MgAl2TiP4 (Pc)
functional: ML-r2SCAN
electronic permittivity: 9.5